# Predictions of a model fitted to DFT for materials that may not exist

When ordered Au7In0.5Ga0.5 (Amm2, orthorhombic) is calculated with ML-DFT-r2SCAN, the plasma frequency is 6.35 eV.

We ran ML-r²SCAN+rVV10 on CuZr4O2 (Cmcm, orthorhombic) and found that its plasma frequency is 3.02 eV.

When Li4Pt3Ge (R32) is calculated with ML-DFT-r2SCAN, the plasma frequency is 3.60 eV.

When CaAu8Zn2 (C2/m) is calculated with ML-DFT-r2SCAN, the plasma frequency is 5.53 eV.

When ZnCu2Sr (R3m, rhombohedral) is calculated with ML-DFT-r2SCAN, the plasma frequency is 6.01 eV.

When In6ScZr5Mg2 (I-4, tetragonal) is calculated with ML-DFT-r2SCAN, the plasma frequency is 2.12 eV.

We ran ML-DFT-r2SCAN on Ru5MgSc2Si2 (P4/mbm, tetragonal) and found that its plasma frequency is 3.42 eV.

When Au4Mn2Ti9 (P4/mmm, tetragonal) is calculated with ML-DFT-r2SCAN, the plasma frequency is 2.85 eV.

We ran ML-DFT-r2SCAN on SnCuNb2 (P4/mmm, tetragonal) and found that its plasma frequency is 4.93 eV.

We ran ML-DFT-r2SCAN on AgCu2PtSc4 (R-3m, rhombohedral) and found that its plasma frequency is 4.57 eV.

When Zn3AuCa2 (Fmmm, orthorhombic) is calculated with ML-DFT-r2SCAN, the plasma frequency is 5.54 eV.

When Pd4CrMg3 (I4/mmm, tetragonal) is calculated with ML-DFT-r2SCAN, the plasma frequency is 3.88 eV.

When LaRhSbO (P4/nmm) is calculated with ML-DFT-r2SCAN, the plasma frequency is 3.06 eV.

We ran ML-DFT-r2SCAN on Pd2LaGe2 (I4/mmm, tetragonal) and found that its plasma energy in r2SCAN is 5.15 eV.

We ran ML-r²SCAN+rVV10 on MgSrP (P1, triclinic) and found that its plasma frequency is 0.64 eV.

We ran ML-DFT-r2SCAN on Ga5IrCa (P4/mmm, tetragonal) and found that its plasma frequency is 5.08 eV.

When Sr10AlZn3 (P63/mmc) is calculated with ML-DFT-r2SCAN, the plasma frequency is 1.51 eV.

We ran ML-DFT-r2SCAN on Ag4Ni2Zn3Ca3P3 (R3m, rhombohedral) and found that its plasma frequency is 3.59 eV.

We ran ML-DFT-r2SCAN on AuSn5Mg21La5 (R-3m, rhombohedral) and found that its plasma frequency is 2.47 eV.

We ran ML-DFT-r2SCAN on In2Ga2Cu3Pd14 (P-4m2) and found that its plasma frequency is 4.26 eV.

When Mg2Cu (I4/mcm) is calculated with an ML model of the bands' velocities (r²SCAN, with PBEsol's spin-orbit correction), the plasma energy in r2SCAN is 6.55 eV.

When In4LaBa3 (P4/mmm, tetragonal) is calculated with ML-DFT-r2SCAN, the plasma frequency is 3.46 eV.

We ran ML-DFT-r2SCAN on Ru2Ir2Ga4LaCa (P2/m, monoclinic) and found that its plasma frequency is 3.56 eV.

We ran ML-DFT-r2SCAN on Au4Ir (F-43m, cubic) and found that its plasma frequency is 4.90 eV.

When Pt2Ir3Zn2Al6Sr3 (Cmmm, orthorhombic) is calculated with ML-DFT-r2SCAN, the plasma frequency is 3.80 eV.

We ran ML-r²SCAN+rVV10 on Ga4La3Sc (P2/c, monoclinic) and found that its plasma frequency is 2.36 eV.

We ran ML-DFT-r2SCAN on SmTh4Co8 (I4/mmm) and found that its plasma frequency is 2.27 eV.

When PdIn6Sn2 (C2) is calculated with ML-r²SCAN+rVV10, the plasma frequency is 5.14 eV.

When MgSi2Ni6Ge6Pd2Au3 (I4/mmm) is calculated with ML-DFT-r2SCAN, the plasma energy in r2SCAN is 4.28 eV.

We ran ML-DFT-r2SCAN on ordered SrAg2Ga1.5Al0.5 (P-4m2, tetragonal) and found that its plasma frequency is 5.26 eV.

When Zn2AuSc3 (Ima2, orthorhombic) is calculated with ML-DFT-r2SCAN, the plasma frequency is 3.45 eV.

When CrCeCs2Se4 (Fddd, orthorhombic) is calculated with ML-r²SCAN+rVV10, the plasma frequency is 0.45 eV.